* AlCo3 [I4/mmm]: ML-DFT (r2SCAN) energy of the lowest-lying plasmon 18.0 eV
* Ag3Pd12Ti11Zn8 [C2/m]: ML-DFT (r2SCAN) energy of the lowest-lying plasmon 11.7 eV
* CaGe6Mo3Tc3 [P6mm]: ML-DFT (r2SCAN) energy of the lowest-lying plasmon 20.3 eV
* Cr2Ge9Sn [P4/mmm]: ML-DFT (r2SCAN) energy of the lowest-lying plasmon 17.0 eV
* Al2CaSi2 [Cmcm]: ML-DFT (r2SCAN) energy of the lowest-lying plasmon 14.5 eV
* Al3IrSi2Y3 [P-62m]: ML-DFT (r2SCAN) energy of the lowest-lying plasmon 15.8 eV
* Co3CuNd [I4mm]: ML-DFT (r2SCAN) energy of the lowest-lying plasmon 12.2 eV
* B2CoCr [P31m]: ML-DFT (r2SCAN) energy of the lowest-lying plasmon 21.9 eV
* Nb2Zn [P-3m1]: ML-DFT (r2SCAN) energy of the lowest-lying plasmon 18.2 eV
* In2Fe28Co4Pt3 [C2/m]: ML-DFT (r2SCAN) energy of the lowest-lying plasmon 14.9 eV
* PdPtSi2Sr [I-4m2]: ML-DFT (r2SCAN) energy of the lowest-lying plasmon 15.1 eV
* Ir2Ta3Ti10Zr15 [P21/m]: ML-DFT (r2SCAN) energy of the lowest-lying plasmon 15.7 eV
* CaNi2Sn3 [Cmcm]: ML-DFT (r2SCAN) energy of the lowest-lying plasmon 13.6 eV
* Mg2PdZn2 [Ibam]: ML-DFT (r2SCAN) energy of the lowest-lying plasmon 11.6 eV
* Bi4S4Sc12SeTe [P2/m]: ML-DFT (r2SCAN) energy of the lowest-lying plasmon 16.8 eV
* Al5RhY [P4/mmm]: ML-DFT (r2SCAN) energy of the lowest-lying plasmon 16.0 eV
* Sn3SrTa12 [Pmmm]: ML-DFT (r2SCAN) energy of the lowest-lying plasmon 18.8 eV
* Au8Be6Cu3Nb36Sn9 [P4/nmm]: ML-DFT (r2SCAN) energy of the lowest-lying plasmon 17.9 eV
* NO3Te2Tl6 [C2/m]: ML-DFT (r2SCAN) energy of the lowest-lying plasmon 8.2 eV
* Ba3Ge5 [P-62m]: ML-DFT (r2SCAN) energy of the lowest-lying plasmon 11.3 eV
* Ga2InIr2MgPt2 [P-3m1]: ML-DFT (r2SCAN) energy of the lowest-lying plasmon 17.4 eV
* B16Ir9La2 [Immm]: ML-DFT (r2SCAN) energy of the lowest-lying plasmon 20.1 eV
* Zn5Ga3 [P63/mcm]: ML-DFT (r2SCAN) energy of the lowest-lying plasmon 13.0 eV
* Y3Ni6Sn5 [Immm]: ML-DFT (r2SCAN) energy of the lowest-lying plasmon 14.7 eV
* Ca3N2V [P63/mmc]: ML-DFT (r2SCAN) energy of the lowest-lying plasmon 8.4 eV
* Y4TiGa2CN2 [P1]: ML-DFT (r2SCAN) energy of the lowest-lying plasmon 13.9 eV
* C2Hf2Si2Zn [P-6]: ML-DFT (r2SCAN) energy of the lowest-lying plasmon 19.1 eV
* Ag4AuY5 [P4/mmm]: ML-DFT (r2SCAN) energy of the lowest-lying plasmon 11.2 eV
* InSn2V [P-31m]: ML-DFT (r2SCAN) energy of the lowest-lying plasmon 13.8 eV
* Pd2Si2Sr [I4/mmm]: ML-DFT (r2SCAN) energy of the lowest-lying plasmon 14.3 eV
* Nb16Al7InW7Au [P4/mmm]: ML-DFT (r2SCAN) energy of the lowest-lying plasmon 20.1 eV
* ZrTi2Ni9 [R-3m]: ML-DFT (r2SCAN) energy of the lowest-lying plasmon 12.0 eV